Surrogate-model predictions

ML-r²SCAN+rVV10 gives a Fm-3m NdSb(100)/P-3m1 Tm2O2S(0001) junction (remark: this method failed a lab check: work of separation) a work of separation of 1.1 J/m^2.